Estimated by a model fitted to DFT

1. BaPd(010) on top of Cu3VSe4(110): estimated r2SCAN+rVV10 (remark: this method failed a lab check: work of separation) W_sep 1.4 J/m^2
2. KBrO3(11-20) on top of Bi2GeO5(110): estimated r2SCAN+rVV10 W_sep 0.42 J/m^2
3. YOF(0001) on top of Y2Si2O7(110): estimated r2SCAN+rVV10 W_sep 1.28 J/m^2
4. Sc3InN(110) on top of CuAu3(110): estimated r2SCAN+rVV10 W_sep 3.17 J/m^2
5. Nb2Se(001) on top of Hf3Si2(100): estimated r2SCAN+rVV10 W_sep 2 J/m^2
6. Ta2C(01-11) on top of PtSe2(0001): estimated r2SCAN+rVV10 W_sep 1.63 J/m^2
7. CaBr2(100) on top of SrAu2O4(112): estimated r2SCAN+rVV10 W_sep 1.11 J/m^2
8. ZrN(100) on top of AlInAs2(100) [zincblende (110)]: estimated r2SCAN+rVV10 (remark: this method failed a lab check: work of separation) W_sep 1.18 J/m^2